Approximate values from a learned model for real and hypothetical materials (not simulated directly)

Crystal, Symmetry, System, Functional, Remark, Result
"interface of BiIn0.5Sc0.5O3 with BiScO3, pseudomorphic on Ba0.5Pb0.5TiO3(001)", -, -, an ML model of a dielectric-dependent hybrid+SOC, this method failed a lab check, hole barrier from the first layer into the second -0.01 eV
Ca-Zr-Zn-Cu compound CaZr4Zn3Cu4, P3m1, (10-10) face, ML-DFT (r2SCAN), -, work function 3.39 eV
Cu(111) on top of AlF3(11-20), -, -, ML-r2SCAN+rVV10, this method failed a lab check, work of separation 0.33 J/m²
AgCd2BS4, Pmn2_1, -, ML-DFT (r2SCAN), -, electronic permittivity 5.98
Sr3P2, I-42d, -, ML-r2SCAN+rVV10, without LO-TO splitting, top optical phonon 250 cm-1
hafnium silicide HfSi, P2_13, (100) face, ML-DFT (r2SCAN), -, surface energy 1.53 J/m2
"interface of GaAs with InAs, pseudomorphic on InAs(001)", -, -, ML-HSE06+SOC, this method failed a lab check, electron barrier from the first layer into the second -0.19 eV
BL VClSe, -, -, ML-r2SCAN+rVV10, this method failed a lab check, work of separation 0.260 J/m²
Sr-Pt-In compound SrPt2In2, C2/m, (001) face, ML-DFT (r2SCAN), -, work function 3.49 eV
Al0.41Ga0.4Sn0.19Ox glass, -, -, ML-r2SCAN+rVV10, a learned potential made the glass, Young's modulus 138 GPa
manganese vanadium bismuth bromide MnV2BiBr3, P4/mmm, (001) face, ML-DFT (r2SCAN), -, surface energy 0.03 J/m2
GaAs0.875Sb0.125/In0.125Al0.875As0.25P0.75 on GaAs(110), -, -, ML-HSE06+SOC, this method failed a lab check, electron barrier from the first layer into the second -0.02 eV